Learned estimates of DFT results (not simulated directly)

| crystal | space group | method | remark | result |
|---|---|---|---|---|
| tetragonal K3Ir4Ge4 (001) | I4/mmm, tetragonal | ML-r2SCAN+rVV10 | - | work function 2.0 eV |
| tetragonal Ba8AuSb5 (100) | I-4, tetragonal | ML-r2SCAN+rVV10 | - | surface energy 0.6 J/m² |
| Hg3BeS4 | I-42m | ML-HSE06 | - | electronic permittivity 7.1 |
| tetragonal BaAs2Se6 | P4_2/mbc, tetragonal | ML-HSE06 | without LO-TO splitting | highest zone-center phonon 318 cm⁻¹ |